Predictions of a model fitted to DFT (not simulated directly):

| Crystal | Theory | Remark | n-type Schottky barrier [eV] |
|---|---|---|---|
| Sn (101)/single-layer PtSe2 | ML-r²SCAN+rVV10 with HSE06 band edges | this method failed a lab check | 0.7 |
| monolayer GeSe on Co(0001) | ML-r²SCAN+rVV10 with HSE06 band edges | this method failed a lab check | 1.0 |
| NbN (100)/single-layer α-In2Se3 (tetrahedral In down) | ML-r²SCAN+rVV10 with HSE06 band edges | this method failed a lab check | 0.0 |
| monolayer GeSe on Rh(100) | ML-r²SCAN+rVV10 with HSE06 band edges | this method failed a lab check | 0.6 |
| NiSi2 (110)/single-layer MoTe2 | ML-r²SCAN+rVV10 with HSE06 band edges | this method failed a lab check | 0.8 |
| monolayer SnSe on Al(110) | ML-r²SCAN+rVV10 with HSE06 band edges | this method failed a lab check | 0.6 |
| Sn (100)/single-layer SnSe | ML-r²SCAN+rVV10 with HSE06 band edges | this method failed a lab check | 0.7 |
| In (101)/single-layer BiOCl | ML-r²SCAN+rVV10 with HSE06 band edges | this method failed a lab check | -0.3 |
| Bi (01-12)/single-layer h-BN | ML-r²SCAN+rVV10 with HSE06 band edges | this method failed a lab check | 2.9 |
| HfTe2/single-layer BiOBr | ML-r²SCAN+rVV10 with HSE06 band edges | this method failed a lab check | 0.0 |
| monolayer BiOBr on NbC(100) | ML-r²SCAN+rVV10 with HSE06 band edges | this method failed a lab check | -0.6 |
| monolayer WSSe (Se side down) on HfTe2 | ML-r²SCAN+rVV10 with HSE06 band edges | this method failed a lab check | 1.5 |
| monolayer PtTe2 on ZrSiS | ML-r²SCAN+rVV10 with HSE06 band edges | this method failed a lab check | 0.8 |
| Hf (0001)/single-layer SnSe | ML-r²SCAN+rVV10 with HSE06 band edges | this method failed a lab check | 0.9 |
| ZrSiTe/single-layer MoSSe (S side down) | ML-r²SCAN+rVV10 with HSE06 band edges | this method failed a lab check | 0.6 |
| Re (10-10)/single-layer α-In2Se3 (octahedral In down) | ML-r²SCAN+rVV10 with HSE06 band edges | this method failed a lab check | 0.1 |
| Ir (111)/single-layer α-In2Se3 (octahedral In down) | ML-r²SCAN+rVV10 with HSE06 band edges | this method failed a lab check | -0.3 |
| monolayer SnO on ZrSiS | ML-r²SCAN+rVV10 with HSE06 band edges | this method failed a lab check | 2.5 |
| Ni (111)/single-layer Sb2Te3 | ML-r²SCAN+rVV10 with HSE06 band edges | this method failed a lab check | -0.3 |
| Ni (111)/single-layer InSe | ML-r²SCAN+rVV10 with HSE06 band edges | this method failed a lab check | 0.4 |
| Tl (0001)/single-layer MoS2 | ML-r²SCAN+rVV10 with HSE06 band edges | this method failed a lab check | 0.2 |
| monolayer Bi2Te3 on TaS2 | ML-r²SCAN+rVV10 with HSE06 band edges | this method failed a lab check | 0.5 |
| Ti2CCl2/single-layer TiS3 | ML-r²SCAN+rVV10 with HSE06 band edges | this method failed a lab check | 0.3 |